Q: What does ML-DD-RSH-CAM with spin-orbit coupling give for F6 K2 Sn1 in P-3m1?
A: The estimated bandgap energy is 11.26 eV.

Q: What does ML-hybrid DFT (HSE06) give for C16H20Bi6O8Zn in P-1?
A: The estimated bandgap energy is 3.44 eV.